# Values estimated by a neural network for known or invented materials (not calculations)

Crystal; Space group; Theory; Longitudinal wave speed cL [km/s]
La2HfPt3Ge4; #115; ML-DFT-r2SCAN; 4.1
BaZn3Cd6Hg2O12; #82; ML-DFT-r2SCAN; 4.2
MgAu4; #87; ML-DFT-r2SCAN; 3.3
Sr2NiRuSc6; #87; ML-DFT-r2SCAN; 4.4
Sc2Cd4AgGe3; #115; ML-DFT-r2SCAN; 3.9
K3Sr2LaMo2O11; #107; ML-r2SCAN+U; 5.2
AgSbF6; #225; ML-DFT-r2SCAN; 3.4
La5Y3; #25; ML-DFT-r2SCAN; 3.1
Mo2RhGe2; #127; ML-DFT-r2SCAN; 5.9
Ta4MoS8; #194; ML-DFT-r2SCAN; 5.1
SrRhO3; #63; ML-DFT-r2SCAN; 6.5
Sr2Au2Bi; Cmmm; ML-r2SCAN+rVV10; 2.9
BaRh4Si4; I4/m; ML-DFT-r2SCAN; 5.4
InSi2; #12; ML-r2SCAN+rVV10; 5.0
VIn3Ga8FeCo7; R-3m; ML-DFT-r2SCAN; 4.9
InSnBi2; #166; ML-r2SCAN+rVV10; 3.0